# A fitted model's guesses for possibly hypothetical materials

According to ML-r²SCAN+rVV10, tetragonal HgBeSe2 (space group P41212, #92) has a predicted energy band gap of 1.44 eV.

At the ML-r²SCAN+rVV10 with HSE06 band edges level, AgMg(110) bonded to NaCl(110) (rock salt type) shows a Schottky barrier to the conduction band of 2.06 eV.